This document contains no calculations or measurements, only machine-learned estimates of what each named method would give. Some random noise has been added.

Estimated HSE06 puts the neutral-pair binding energy (positive when the pair is more stable than its separate neutral parts) for the Mn_i defect next to Ba on the Al sublattice in α-Al2O3 at 6.5 eV.
The entry for the Na(110)/rhombohedral perovskite-type LaAlO3(10-10) boundary decorated with 1.36 ML of B (remark: this method failed a lab check: a work of adhesion's change between two substrates) records the estimated r2SCAN+rVV10 impurity-modified work of separation as about 0.8 J/m².
The short answer is that the estimated HSE06 binding energy (separated minus paired, all defects neutral) for substitutional Se on the O site and one Zn atom in an interstitial position in adjacent positions in the Y2O3 (Ia-3) lattice is 0.7 eV.
Question: For a complex of one Mn atom in an interstitial position and a single Be atom replacing Ge at nearest-neighbour separation in SiGe (F-43m), what is the pair dissociation energy (energy needed to split the neutral pair into isolated neutral defects) in estimated HSE06? Answer: 2.0 eV.
We report the estimated r2SCAN+rVV10 relaxed work of separation (cost per unit area of detaching the film, with the impurity on the more favourable face) for Ni(001)/polar orthorhombic hafnia-type ZrO2(100) with Cr at an areal density of 13.6 nm^-2 between film and substrate (remark: this method failed a lab check: a work of adhesion's change between two substrates) as 3.3 J/m2.
For germanium containing substitutional Cr on the Ge site and Cu at an interstitial site as nearest neighbours, the neutral binding energy (referenced to the two isolated neutral defects, positive if pairing is favoured) at the estimated HSE06 level of theory is about 2.39 eV.
Q: What is the estimated HSE06 pair binding energy for SiGe, ordered as zinc blende (the real alloy is random) containing an interstitial B atom and Bi at a site normally held by Si as nearest neighbours (remark: all defects neutral)? A: 0.8 eV.
Estimated defect-defect binding energy for vanadium substituting for Si adjacent to the N_i defect in SiGe (remark: all defects neutral) (estimated HSE06): 2.60 eV.
When SiGe, ordered as zinc blende (the real alloy is random) containing a single Co atom replacing Si and La substituting for Ge as nearest neighbours is treated with estimated HSE06, the defect binding energy (pair and separate parts all uncharged, positive means bound) is 2.1 eV.
For amorphous B0.9Hf0.1O1.55 on Si(001) with a substitutional Ga atom at the interface (remark: an idealized interface; a learned potential made the glass), the best-site segregation energy at the estimated r2SCAN level of theory is -0.3 eV.
For the binding energy (separated minus paired, all defects neutral) of a substitutional Sb atom as a nearest neighbour of the Na interstitial in silicon, estimated HSE06 yields about 0.2 eV.
In this work, the total cluster binding energy for a complex of one vacancy and one N and two As on adjoining lattice sites in Ge (remark: all defects neutral) at the estimated HSE06 level is 4.56 eV.
For the energy of segregation (dopant at the optimal interface site minus dopant in the semiconductor) for an interface between Sr (fcc) and SiGe(001) containing one Mg atom in place of a host Si atom (remark: an idealized interface), the estimated r2SCAN value is -1.28 eV.
According to estimated r2SCAN+rVV10, the work of separation (relaxed separated slabs minus the joined interface, per unit area, with the impurity on its preferred side) for Na(110) on ruthenium diboride-type OsB2(110) with a sheet density of 9.0e14 C atoms per cm² between them (remark: this method has passed no lab check, and failed one on pairs that react) equals 1.39 J/m2.
